ZrCo<sub>2</sub>O<sub>5</sub> (C2/m)
functional: ML-r²SCAN
estimated band gap: 0.61 eV

Zn<sub>2</sub>In<sub>4</sub>Fe<sub>3</sub>Cu<sub>2</sub>Ni<sub>17</sub> (I-4m2)
functional: ML-r²SCAN
shear modulus: 67 GPa

Li<sub>2</sub>Mg<sub>5</sub>CdIn<sub>2</sub>Te<sub>10</sub> (P1)
functional: ML-r²SCAN+rVV10
bulk modulus: 33.3 GPa

Zr5B4Cu (R-3m), (10-14) surface
functional: an ML model of the study of adsorption in HSE06+D4 (starting from r²SCAN's structures)
adsorption energy of H by HSE06+D4: -1.37 eV

Si<sub>3</sub>As<sub>4</sub> (I-42m)
functional: ML-HSE06
estimated band gap: 0.69 eV

AuOF (R3)
functional: ML-r²SCAN
electronic permittivity by r2SCAN: 4.18

Yb15Ti5Fe3Ag9 (Imm2)
functional: ML-r²SCAN
estimated band gap: 0.00 eV

a-Sr<sub>30</sub>Si<sub>16.9</sub>O<sub>31.9</sub>N<sub>21.3</sub>
functional: an ML model of a learned potential
density: 4.01 g/cm³

Sr<sub>3</sub>N<sub>2</sub> (Pmn2<sub>1</sub>)
functional: ML-r²SCAN
shear modulus: 22.4 GPa

K6ZnTeAs2P (P1)
functional: ML-r²SCAN
electronic permittivity by r2SCAN: 4.92

Na2MgMnIn2O6 (Fddd), neutral O vacancy, O-rich
functional: ML-r²SCAN+U
formation energy: 4.72 eV

interface between Cu<sub>3</sub>Au(111) and Ga<sub>2</sub>O<sub>3</sub>(11−20) (corundum structure)
functional: ML-r²SCAN+rVV10 with HSE06 band edges
electron barrier: 0.84 eV

Zr3Pd4Bi4 (I-42m), Zr migration by the interstitial mechanism, charge: 2, path: the easiest
functional: ML-HSE06 on a learned potential's paths
migration barrier: 1.63 eV

YHf<sub>2</sub>O<sub>5</sub> (P2<sub>1</sub>/c)
functional: ML-r²SCAN+U
shear modulus: 80 GPa

RbKAuBi (Pnma), (101) facet, from the bulk band edges
functional: ML-r²SCAN
ionization energy: 2.48 eV

GaSb(110) with a ZrNi<sub>3</sub> overlayer
functional: ML-r²SCAN
interface energy: 0.72 J/m²

β-Al0.25In0.5Ga1.25O3/β-AlIn0.5Ga0.5O3 on β-Ga2O3(001)
functional: an ML model of a dielectric-dependent hybrid + spin-orbit coupling
remark: this method failed a lab check
hole barrier from the first layer into the second: 0.16 eV

PtOS (Pnma)
functional: ML-r²SCAN+rVV10
formation energy: -0.59 eV per atom

Sn(100)–ML MoTe<sub>2</sub> interface
functional: ML-r²SCAN+rVV10
unrelaxed work of separation: 0.42 J/m²

Bi<sub>2</sub>Sn<sub>3</sub>Te<sub>6</sub> (R3m)
functional: ML-r²SCAN+rVV10
remark: without LO-TO splitting
highest zone-center phonon: 148 cm⁻¹

CaSr<sub>4</sub>O<sub>5</sub> (C2/m)
functional: ML-GW (G0W0 from r²SCAN)
estimated band gap: 5.74 eV

BaFeSi<sub>5</sub>O<sub>2</sub>N<sub>7</sub> (Pm), calculated at 300 K
functional: ML-r²SCAN
isotopically pure lattice thermal conductivity: 5.5 W/(m K)

Sr<sub>2</sub>CaIn<sub>2</sub>Se<sub>4</sub> (C2)
functional: ML-r²SCAN
estimated band gap: 1.13 eV

Mg3ZrGe2O9 (P21/c), Li on Mg's site, in the growth that favours it most
functional: ML-r²SCAN with HSE06 band edges
remark: further charges may be stable
formation energy with Fermi level in mid gap: 0.55 eV

Zn<sub>2</sub>SiO<sub>4</sub> (I-42d), gallium on the silicon site (Ga<sub>Si</sub>)
functional: ML-r²SCAN with HSE06 band edges
remark: further charges may be stable
transition level above valence band (0/-1): 1.64 eV

junction between InGaAs (87.5% In) and InAlP (87.5% In), strained to GaSb (001)
functional: ML-HSE06 + spin-orbit coupling
remark: this method failed a lab check
electron barrier from the first layer into the second: 0.62 eV

Tl(0001) on MoB2(01−12) (rhombohedral MoB2 structure)
functional: ML-r²SCAN+rVV10
remark: this method failed a lab check
work of separation: 1.83 J/m²

CaScF<sub>5</sub> (P-1)
functional: ML-r²SCAN
electronic permittivity: 2.15

Hg(HF<sub>2</sub>)F·H<sub>2</sub>O (P2<sub>1</sub>/m)
functional: ML-HSE06
estimated band gap: 4.16 eV

Mg6Ti9Zn6Cd2O32 (Pm)
functional: ML-HSE06
estimated band gap: 4.30 eV

HgGa<sub>4</sub>P<sub>4</sub>S (R3m), (11-20) facet
functional: ML-r²SCAN
ionization energy: 5.64 eV

Sc<sub>3</sub>SbO<sub>7</sub> (Cmcm), scandium diffusion via vacancies, ion charge: 3, path: the easiest
functional: ML-HSE06 on a learned potential's paths
migration barrier: 2.09 eV